Estimated by a model fitted to DFT

With estimated HSE06, we obtain for As on the Si site paired with Y in place of one Si atom in orthorhombic Si2N2O (remark: shallow levels aren't counted) a 0/-2 level, VBM-referenced of 4.51 eV.

Calculations on Cd on Y's site next to Sn on Y's site in cubic Y2O3 (Ia-3) with surrogate HSE06 (remark: shallow levels aren't counted) yield a +2/+1 thermodynamic level (from VBM) of 0.56 eV.

Calculations on interstitial N as a nearest neighbour of Ba on the Ga sublattice in wurtzite GaN with ML-predicted HSE06 (remark: shallow levels aren't counted) yield a (0/-1) level measured from the valence band maximum of 2.51 eV.

With ML-HSE06, we obtain for interstitial Mn and a single C interstitial side by side in wurtzite AlN (P63mc) (remark: shallow levels aren't counted) a thermodynamic +1/0 level above the valence band of 3.05 eV.